Predictions of a model fitted to DFT (not calculations).

Zn3Al24O40 (space group Cm) was studied in ML-r2SCAN, where its mean acoustic wave velocity equals 5.73 km/s. Within ML-r2SCAN, rhombohedral Al<sub>7</sub>InAg<sub>15</sub>P<sub>9</sub> (space group R-3m, #166) is found to have a mass density of 6.21 g cm⁻³. Within ML-r²SCAN+rVV10, monoclinic InSbTe<sub>2</sub>S<sub>2</sub> (space group Pm, #6) is found to have a constant-volume specific heat capacity at 298 K of 0.258 J g⁻¹ K⁻¹. Within ML-HSE06, YMnSbO6 (space group P312) is found to have a predicted band gap with SOC of 4.28 eV. tetragonal Cu<sub>2</sub>FeSnS<sub>4</sub> (space group I-42m, #121) was studied in ML-r²SCAN and PBEsol+U, where its optical refractive index equals 3.44. Within ML-r²SCAN+rVV10, P42/mnm MgF2(101) on Immm Li2PdO2(001) is found to have an interface dipole Δ of 1.04 eV. Within ML-r²SCAN+rVV10 shifted to the HSE06 gap, KSO2Br (space group Pmmn) is found to have an absorption coefficient at 589 nm from direct transitions of 0.0 per μm. Within ML-r²SCAN+rVV10, MgCoSb2 (space group P21/m) is found to have a mass density of 6.56 g cm⁻³.